README: all listed values are machine-learned estimates of what the stated method would give and should not be cited as calculations or measurements. Some random noise has been added.

Result for the Mg-on-Si substitution at the interface that Si(111) forms with PdCoO2 (delafossite) (remark: an idealized interface), ML-predicted r2SCAN level, segregation energy (best interface site versus semiconductor bulk, negative values favour pile-up): -3.1 eV.
The value we adopt for the ML-predicted r2SCAN relaxed work of separation (impurity left on the energetically preferred surface) of C54-structured TiSi2(111) covered first with F impurities at 8.0e14 cm⁻² and then with Sb(0001) (remark: not checked against measurements) is 0.1 J/m2.
The ML-predicted HSE06 value of the neutral-pair binding energy for a pair of adjacent defects in 1L-MoTe2 comprising one Se atom in place of a host Mo atom and the N_Mo substitutional defect is about 1.22 eV.
The ML-predicted r2SCAN number for the interfacial segregation energy of the As_Si substitutional defect at the interface of SiGe(110) with an overlayer of V5Si3 (relaxed from COD 1539602) (remark: an idealized interface) is -1.1 eV.
For the (Hf_Si–Pdᵢ) defect complex in diamond cubic elemental silicon (Fd-3m, No. 227), ML-predicted HSE06 gives the pairing energy (> 0 is attractive) for neutral defects as about 0.9 eV.
Within the ML-predicted HSE06 approximation, the association energy (neutral pair from neutral constituents, energy cost of separating the pair) for the (Sb_Ge–Li_Ge) defect complex in germanium takes the value about 1.7 eV.
The predicted binding energy (neutral pair from neutral constituents, > 0 is attractive) for a pair made of substitutional F on the Si site and an interstitial vanadium atom in zinc-blende SiGe (an ordered alloy), using ML-predicted HSE06, is 2.18 eV.
System: the Bi(0001)-on-W-ended W2B(001) interface carrying 2.4e14 C atoms per square centimetre (remark: this method has passed no lab check, and failed one on pairs that react); functional: ML-predicted r²SCAN+rVV10; relaxed work of separation (cost per unit area of detaching the film, with the impurity on the more favourable face): 2.4 J/m2.
In the ML-predicted r2SCAN description of the Sr(111)-on-Al-ended Ti2AlC(0001) interface carrying 8.6 atoms of Zr per square nanometre (remark: not checked against measurements), the interfacial work of separation (both surfaces relaxed, impurity retained by the one that binds it more strongly) is 1.6 J/m2.
Going by ML-predicted HSE06, the binding energy (positive if they attract) (between neutral defects) for the Na_Si–As_C center in 4H-SiC should be 3.4 eV.
For reference, the ML-predicted HSE06 association energy for neutral defects (energy released on pairing) for Cr on Al's site next to interstitial C in zinc-blende AlAs (F-43m) is about 2.0 eV.
